Estimates for ideal, clean interfaces

Within ML-estimated r2SCAN+rVV10, a trigonal Ag₂F(10-10)/orthorhombic BaSiO₃(001) junction (remark: this method failed a lab check: work of separation) is found to have an interface separation energy of 1.07 J/m².
a tetragonal MnPd(001)/cubic ZnCr₂O₄(100) junction was studied in ML-estimated r2SCAN+rVV10 (remark: this method failed a lab check: work of separation), where its interface separation energy equals 2.77 J/m².
Within ML-estimated r2SCAN+rVV10, a cubic Li(110)/orthorhombic Mo₂C(010) junction is found to have an interface separation energy of 2.66 J/m².
an orthorhombic LaOS(110)/tetragonal Cs₂HgO₂(110) junction was studied in ML-estimated r2SCAN+rVV10, where its interface separation energy equals 0.69 J/m².